Surrogate-model predictions

Within ML-r2SCAN+rVV10, a film of AlInN₂(100) [wurtzite (11-20)] on Si₃Ge(110) [diamond structure (100)] is found to have an ideal work of separation (W_sep) of 2.32 J m-2.